Approximate values from a learned model for known or invented materials

Task: estimate the ML-DFT-r2SCAN result for AlMgAsS in R3m, no. 160.
Answer: ion-clamped dielectric constant (r²SCAN) 5.75

Task: estimate the ML-r2SCANh result for TlO2H in Pnma, no. 62.
Answer: optical dielectric constant 4.89

Q: What does ML-DFT-r2SCAN give for PtBeO2 in Fddd, no. 70?
A: The ion-clamped dielectric constant (r²SCAN) is 6.51.

Task: estimate the ML-DFT-HSE06 result for Fr2GeSe4 in C2/m, no. 12.
Answer: optical dielectric constant 4.29

Q: What does ML-r2SCAN and r2SCAN+rVV10 give for Ga5Y9S21 in R3, no. 146?
A: The optical dielectric constant is 6.36.

Q: What does ML-DFT-r2SCAN give for Nd2MgSnO6 in P21/c?
A: The optical dielectric constant is 4.06.

Q: What does ML-DFT-HSE06 give for Ti4MgO9 in C2/m, no. 12?
A: The optical dielectric constant is 4.58.

Task: estimate the ML-DFT-HSE06 result for C12H12Br2FeN2O2 in P-1, no. 2.
Answer: optical dielectric constant 3.08

Q: What does ML-HSE06+D3 give for CdBeS2 in R3m, no. 160?
A: The optical dielectric constant is 5.15.

Q: What does ML-HSEsol give for Rb2Te2 in Pbam, no. 55?
A: The optical dielectric constant is 5.00.

Task: estimate the ML-DFT-r2SCAN result for PaCs6SbO8 in R3m, no. 160.
Answer: ion-clamped dielectric constant (r²SCAN) 3.28

Q: What does ML-DFT-r2SCAN give for Sc2Ba3S6 in I4/mmm, no. 139?
A: The optical dielectric constant is 5.32.

Task: estimate the ML-DFT-HSE06 result for Ge16H14VN6S4 in P-1, no. 2.
Answer: optical dielectric constant 6.02

Q: What does ML-DFT-r2SCAN give for PtNa8O6 in R-3, no. 148?
A: The optical dielectric constant is 3.44.

Task: estimate the ML-DFT-HSE06 result for MoPdNa2F7 in Cm, no. 8.
Answer: optical dielectric constant 2.47

Q: What does ML-DFT-r2SCAN give for CsAl3S2O6F6 in P63mc, no. 186?
A: The ion-clamped dielectric constant (r²SCAN) is 2.23.